## Er₃Si₅ in contact with β-Ga₂O₃(100)
ML-DFT-r2SCAN results
interface energy: -3.91 J/m²